Estimates from a network trained on simulations for known or invented materials (not calculations).

Within an ML model of a learned potential, a-TeYAlOx (Te:Y:Al = 46:31:23) is found to have a mass density ρm of 4.57 g cm⁻³.

Within an ML model of a learned potential, a-As–Se–S (39 at.% As, 9 at.% Se and 52 at.% S) is found to have a mass density ρm of 3.16 g cm⁻³.

a-Ge–As–Se (37 at.% Ge, 7 at.% As and 56 at.% Se) was studied in an ML model of a learned potential, where its mass density ρm equals 4.40 g cm⁻³.

Within an ML model of a learned potential, amorphous germanium tantalum oxide (Ta/(Ge+Ta) = 0.06) is found to have a mass density ρm of 3.38 g cm⁻³.

Ga–Sb metallic glass (67 at.% Ga and 33 at.% Sb) was studied in an ML model of a learned potential, where its mass density ρm equals 5.17 g cm⁻³.

a-Si-Y-Ta-O-N (cation ratio Si:Y:Ta = 69:18:13, N/(N+O) = 0.33) was studied in an ML model of a learned potential, where its mass density ρm equals 3.94 g cm⁻³.

a-Si-Al-Ti-O-N (cation ratio Si:Al:Ti = 48:29:23, N/(N+O) = 0.11) was studied in an ML model of a learned potential, where its mass density ρm equals 2.77 g cm⁻³.

amorphous Mg46Si28Al26 oxide was studied in an ML model of a learned potential, where its mass density ρm equals 2.73 g cm⁻³.